README: all listed values are machine-learned estimates of what the stated method would give and should not be cited as calculations or measurements. Some random noise has been added.

The surrogate DFT-HSE06 functional places the binding energy (positive if they attract) (between neutral defects) for a substitutional Ge impurity at the Y site adjacent to the Na interstitial in cubic Y2O3 (Ia-3, #206) at about 0.6 eV.
Surrogate DFT-r2SCAN predicts the interfacial segregation energy (energy at the preferred interface site, taking the semiconductor interior as zero) for selenium on a host lattice site at the interface between yttrium arsenide and silicon(001) (remark: an idealized interface) to be about -2.7 eV.
The surrogate DFT-r2SCAN number for the relaxed work of separation of antimony(0001) on tantalum hemicarbide (01-11) (anti-CdI2 type) with an amount of zirconium equivalent to 2.12 ML between them (remark: not checked against measurements) is about 2.9 J m-2.
In this work, the stepwise interstitial binding energy for an interstitial sodium atom held at a vacant site bordered by one In in substitutional positions in diamond-cubic Ge (Fd-3m) (remark: all defects neutral) at the surrogate DFT-HSE06 level is 1.8 eV.
Method: surrogate DFT-HSE06; property: pair binding energy (isolated defects minus complex) for neutral defects; structure: a nearest-neighbor Au(Ge)–H(Ge) pair in zinc-blende Si0.5Ge0.5 (F-43m, an ordered alloy); value: 1.2 eV.
The interstitial binding energy (relative to the existing neutral cluster and a distant neutral interstitial, positive if bound) for the defect in diamond-cubic Ge (Fd-3m) made by adding one boron atom in an interstitial position to the Be3V cluster, according to surrogate DFT-HSE06, is about 3.2 eV.
For a N_i-Cl_Ge pair in diamond-cubic Ge (Fd-3m, no. 227), the binding energy (positive if they attract) (between neutral defects) expected from surrogate DFT-HSE06 is about 2.3 eV.
The segregation energy (best interface site versus semiconductor bulk, negative values favour pile-up) for palladium at an interstitial site where Zr2Rh (relaxed from COD 1524522) meets germanium(111) (remark: an idealized interface), according to surrogate DFT-r2SCAN, is -2.05 eV.
Applied to a monovacancy with three P and one Te substituted in its first shell in α-germanium, surrogate DFT-HSE06 gives the cluster binding energy (isolated neutral vacancy and dopants minus the neutral cluster) as about 7.0 eV.
Surrogate DFT-r2SCAN puts the segregation energy (negative when the best interface site is more stable than a site inside the semiconductor) for aluminum on a host lattice site at the interface between vanadium and silicon(110) (remark: an idealized interface) at -1.6 eV.
For a nearest-neighbor As_O–Fe_i pair in indium gallium zinc oxide (InGaZnO4) (P2/m, no. 10, modeled as an ordered alloy), the binding energy for neutral defects (isolated defects minus complex) at the surrogate DFT-HSE06 level of theory is 2.0 eV.
The entry for interstitial scandium complexed with a substitutional hydrogen impurity at the arsenic site in CuAu-type In0.5Ga0.5As (an ordered alloy) records the surrogate DFT-HSE06 association energy (neutral pair from neutral constituents, isolated defects minus complex) as 1.58 eV.
With the surrogate DFT-r2SCAN functional, the dopant segregation energy (positive if the dopant prefers the semiconductor interior to every interface site) for ruthenium at an interstitial site where silver (fcc) meets germanium(001) (remark: an idealized interface) works out to -1.5 eV.
